Compound  Space group  Case  Theory  Result
Cs2Y3Tm4P3Se5S6  R-3m  -  ML-r2SCAN+rVV10  Young's modulus of elasticity 65 GPa
Sn<sub>2</sub>Fe<sub>3</sub>Ba<sub>7</sub>Se<sub>15</sub>  P2<sub>1</sub>/c  -  ML-r2SCAN+rVV10  magnetic moment per atom 0.000 Bohr magnetons per atom
Zn<sub>3</sub>Fe<sub>4</sub>  I4/mmm  V<sub>Zn</sub>[0]  ML-DFT-r2SCAN  ΔM<sub>tot</sub> per vacancy 0.582 Bohr magnetons
NaGaSeS  I212121  -  ML-r2SCAN+rVV10  cohesion energy 3.54 eV/atom